junction between Ba$_{0.5}$Pb$_{0.5}$HfO$_{3}$ and PbHf$_{0.75}$Ti$_{0.25}$O$_{3}$, coherently strained to (001)-oriented PrScO$_{3}$ by an ML model of a dielectric-dependent hybrid with spin–orbit coupling (remark: this method failed a lab check) => band offset VBM(first layer) − VBM(second layer) -0.30 eV
junction between potassium niobate and SrSn$_{0.5}$Ti$_{0.5}$O$_{3}$, coherently strained to (001)-oriented PbSnO$_{3}$ by an ML model of a dielectric-dependent hybrid with spin–orbit coupling (remark: this method failed a lab check) => band offset VBM(first layer) − VBM(second layer) 0.48 eV
Ba0.5Ca0.5HfO3/BaZr0.75Ti0.25O3 on LaScO3(001) by an ML model of a dielectric-dependent hybrid with spin–orbit coupling (remark: this method failed a lab check) => band offset VBM(first layer) − VBM(second layer) -0.26 eV
LaGa0.75In0.25O3/KTa0.5Nb0.5O3 on KTaO3(001) by an ML model of a dielectric-dependent hybrid with spin–orbit coupling (remark: this method failed a lab check) => band offset VBM(first layer) − VBM(second layer) -0.03 eV